Machine-learning estimates, not calculations

ML-hybrid DFT (HSE06) predicts that a defect pair of a N interstitial defect and substitutional W on the Ga site in β-gallium(III) oxide [C2/m] has a binding energy (positive if they attract) (Fermi level at mid-gap) of 1 eV.
ML-hybrid DFT (HSE06) predicts that a defect pair of a Ni interstitial defect and a substitutional Pd dopant in diamond cubic silicon [Fd-3m] (remark: shallow levels aren't counted) has a transition level above valence band (0/-1) of 0.83 eV.
surrogate hybrid DFT (HSE06) predicts that a defect pair of substitutional N on the O site and substitutional In on the Al site in theta-aluminum oxide (remark: shallow levels aren't counted) has a transition level above valence band (+3/+2) of 0.35 eV.
surrogate hybrid DFT (HSE06) gives a defect pair of substitutional Mo on the Zn site and substitutional B on the Zn site in zinc-blende ZnS a binding energy (positive if they attract) (B_Zn(+1) + Mo_Zn(+2) → B_Zn–Mo_Zn(+3)) of -0.55 eV.
ML-hybrid DFT (HSE06) gives a defect pair of substitutional N on the Te site and substitutional Mn on the Zn site in zinc-blende ZnTe a binding energy (positive if they attract) (Mn_Zn(-1) + N_Te(-1) → Mn_Zn–N_Te(-2)) of -0.08 eV.
ML-estimated hybrid DFT (HSE06) gives Y on Hf's site next to a vacancy of Hf in monoclinic HfO2 [P21/c] a binding energy (positive if they attract) (between neutral defects) of 0.96 eV.
ML-hybrid DFT (HSE06) predicts that a defect pair of a C interstitial defect and substitutional Ge on the In site in zinc-blende indium(III) phosphide has a binding energy (positive if they attract) (Ge_In(+1) + C_i(-1) + e⁻ → Ge_In–C_i(-1)) of 0.88 eV.
surrogate hybrid DFT (HSE06) predicts that a defect pair of a Mn interstitial defect and substitutional Li on the Zr site in monoclinic zirconium dioxide [P2_1/c] (remark: shallow levels aren't counted) has a transition level below conduction band (+2/+1) of 4.28 eV.
ML-estimated hybrid DFT (HSE06) predicts that a defect pair of substitutional Sn on the Mg site and substitutional Sn on the Mg site in cubic magnesia [Fm-3m] has a binding energy (positive if they attract) (Fermi level at mid-gap) of -1.79 eV.
surrogate hybrid DFT (HSE06) gives a defect pair of a Fe interstitial defect and a substitutional Sb dopant in cubic carbon [Fd-3m] a binding energy (positive if they attract) (between neutral defects) of 2.65 eV.
ML-predicted hybrid DFT (HSE06) predicts that a vacancy of O next to interstitial Cu in wurtzite ZnO [P63mc] has a binding energy (positive if they attract) (v_O(+2) + Cu_i(+2) → v_O–Cu_i(+4)) of -1.53 eV.
estimated hybrid DFT (HSE06) gives Cl on N's site next to Mo on Ga's site in wurtzite GaN [P63mc] (remark: shallow levels aren't counted) a transition level above valence band (+4/+3) of 0.59 eV.
ML-hybrid DFT (HSE06) predicts that a defect pair of an O monovacancy and substitutional Mg on the Sc site in C-type scandia has a binding energy (positive if they attract) (Mg_Sc(-1) + v_O(0) → Mg_Sc–v_O(-1)) of 0.01 eV.
ML-predicted DFT (r2SCAN) gives Ta(i) diffusion in zinc-blende gallium(III) arsenide (1+ charge state) a migration barrier of 1.61 eV.
estimated hybrid DFT (HSE06) predicts that a defect pair of substitutional Zn on the Ge site and substitutional P on the Ge site in zinc-blende Si0.5Ge0.5 (ordered alloy phase) has a binding energy (positive if they attract) (P_Ge(+1) + Zn_Ge(-2) → P_Ge–Zn_Ge(-1)) of 0.65 eV.
estimated hybrid DFT (HSE06) predicts that a defect pair of interstitial O and substitutional N on the O site in alpha-quartz silicon dioxide has a binding energy (positive if they attract) (N_O(-1) + O_i(0) → N_O–O_i(-1)) of 1.98 eV.
surrogate hybrid DFT (HSE06) gives a defect pair of a Fe interstitial defect and substitutional Li on the Ti site in rutile titania [P4_2/mnm] a binding energy (positive if they attract) (Li_Ti(-3) + Fe_i(+2) → Li_Ti–Fe_i(-1)) of 0.82 eV.
surrogate hybrid DFT (HSE06) gives As(i) diffusion in 3C-silicon carbide (1- charge state) a migration barrier of 1.85 eV.
estimated hybrid DFT (HSE06) predicts that B on Hf's site next to Sc on Hf's site in HfZrO4 [Pc] (an ordered alloy) (remark: shallow levels aren't counted) has a transition level above valence band (0/-2) of 1.47 eV.
ML-hybrid DFT (HSE06) gives a defect pair of substitutional As on the O site and substitutional Al on the Si site in tetragonal hafnium orthosilicate [I4_1/amd] a binding energy (positive if they attract) (Al_Si(-1) + As_O(+5) → Al_Si–As_O(+4)) of 3.27 eV.
ML-predicted hybrid DFT (HSE06) gives a defect pair of substitutional S on the N site and substitutional Na on the B site in cubic boron nitride a binding energy (positive if they attract) (between neutral defects) of 5.96 eV.
surrogate hybrid DFT (HSE06) predicts that a defect pair of an O interstitial defect and a substitutional Zn dopant in alpha-germanium has a binding energy (positive if they attract) (Zn_Ge(-2) + O_i(0) + 2 h⁺ → Zn_Ge–O_i(0)) of 0.21 eV.
ML-estimated hybrid DFT (HSE06) gives a defect pair of a N interstitial defect and substitutional Nb on the Zn site in monoclinic IGZO [P2/m] (ordered alloy phase) (remark: shallow levels aren't counted) a transition level above valence band (+4/+3) of 0.62 eV.
ML-estimated hybrid DFT (HSE06) predicts that C on O's site next to interstitial O in α-SnO [P4/nmm] has a binding energy (positive if they attract) (C_O(0) + O_i(0) + 2 h⁺ → C_O–O_i(+2)) of 3.37 eV.
ML-hybrid DFT (HSE06) gives Al on W's site next to Ca on W's site in 2H-WSe2 [P63/mmc] a binding energy (positive if they attract) (Al_W(-2) + Ca_W(-1) → Al_W–Ca_W(-3)) of 0.32 eV.
ML-estimated hybrid DFT (HSE06) gives As on N's site next to Mo on Al's site in wurtzite AlN [P63mc] (remark: shallow levels aren't counted) a transition level above valence band (+2/+1) of 1.98 eV.